Estimates, from a fitted model

For each compound: ML-estimated fundamental gap [electron-volts]; ML-estimated Young's modulus E [GPa]
Mg$_{3}$Sr$_{2}$(FO$_{2}$)$_{2}$ | 6.56, 160
C16H22Br5.64P0.36F2N2Sn | 2.48, 10.5
Cd$_{2}$GeTe$_{2}$Se$_{2}$ (P2$_{1}$/m) | 1.31, 39.4
OBr4 (C2/c) | 1.99, 12.3
CdIn$_{1.56}$Cu$_{1.44}$Se$_{4}$ (cadmium indium copper selenide) | 1.33, 53
BaMnSeO | 2.13, 63
Tl$_{0.94}$Rb$_{0.06}$InSe$_{2}$ (thallium rubidium indium selenide) | 1.36, 36.1
Pb0.08Sr3.92FeTaO8 | 2.20, 168
(NH$_{4}$)$_{2}$PbCl$_{6}$ | 3.85, 17.3
CuBi(PO$_{3}$)$_{2}$ (P-31c) | 2.37, 72
Cu2CdGeS1.2Se2.8 | 1.53, 65
SrTlPSe4 | 2.12, 30.6
Sc3Te1.97Se0.03O2 | 0.80, 87
CsNb$_{0.3}$As$_{0.7}$WO$_{6}$ | 3.48, 82
K$_{2}$NaLuCl$_{6}$ (potassium sodium lutetium chloride) (Fm-3m) | 6.98, 27.7
Hg$_{0.56}$Cu$_{3.44}$Nb$_{2}$O$_{9}$ (mercury copper niobium oxide) | 2.29, 109
Ge0.06Si0.94O2 | 8.08, 92
Cs$_{0.99}$K$_{0.01}$F (cesium potassium fluoride) | 9.87, 26.3
Ba$_{2}$MgO$_{3}$ (barium magnesium oxide) | 4.97, 99
Cs$_{10}$Ga$_{3}$F$_{19}$ (cesium gallium fluoride) | 8.34, 30.3
Mg0.06La2Ni0.94PO6 | 3.67, 174
BiBSeO$_{2}$ | 2.00, 47.2
AgH$_{10}$C$_{5}$OIN$_{2}$ | 3.00, 14.4
Sm$_{2}$V$_{2}$Cl$_{2}$O$_{7}$ | 2.96, 86
NaGaSe2 | 2.93, 36.8
Al$_{0.85}$Ga$_{0.15}$As (aluminum gallium arsenide) | 2.24, 106
Cd$_{0.97}$Zn$_{0.03}$Te (cadmium zinc telluride) | 1.52, 38.5
Pb$_{0.3}$Ba$_{0.7}$Te$_{0.55}$Ca$_{0.35}$S$_{0.1}$ (Fm-3m) | 0.63, 43.6
Rb$_{1.96}$Cs$_{0.04}$PtBr$_{4}$ (rubidium cesium platinum bromide) | 1.90, 16.1
Ag0.25Cs0.75GaSe2 | 2.14, 27.0
Ba0.9Sr0.1Li2GeSe4 | 2.49, 44.8
LiAg3TiN4 | 1.64, 86